Surrogate-model predictions for real and hypothetical materials (not first-principles results):

When the WS₂ (0001) surface (space group P6₃/mmc) is calculated with ML-r²SCAN+rVV10, the ionization potential (IP) is 5.6 eV.
We ran ML-r2SCAN on amorphous Te58Al29Ti13 oxide (remark: a learned potential made the glass) and found that its static dielectric constant is 16.
When the interface between Au(111) and Al-terminated Ti₂AlC(0001) is calculated with ML-r²SCAN+rVV10 (remark: this method failed a lab check), the ideal work of separation is 3.0 J m-2.
When P63/mmc NiAs(10-10) on R-3m PdCoO2(0001) is calculated with ML-r²SCAN+rVV10 (remark: this method failed a lab check), the ideal work of separation is 3.6 J m-2.
We ran ML-r2SCAN on a-Si-B-O (cation ratio Si:B = 73:27) (remark: a learned potential made the glass) and found that its static dielectric constant is 3.6.
We ran ML-HSE06 + spin-orbit coupling on In₀.₅₆₂₅Al₀.₄₃₇₅As₀.₉₃₇₅P₀.₀₆₂₅/CdSe₀.₅₆₂₅S₀.₄₃₇₅ on InP(110) (remark: this method failed a lab check) and found that its barrier height for electrons going from In₀.₅₆₂₅Al₀.₄₃₇₅As₀.₉₃₇₅P₀.₀₆₂₅ to CdS₀.₄₃₇₅Se₀.₅₆₂₅ is -0.5 eV.
We ran ML-r2SCAN on iron-nickel-silicon-phosphorus metallic glass (77 at.% Fe, 9 at.% Ni, 4 at.% Si and 10 at.% P) (remark: a learned potential made the glass) and found that its density ρ is 7.4 g/cm^3.
When F₃W₂ (space group I4/mmm) is calculated with ML-r2SCAN, the formation energy is -1.7 eV per atom.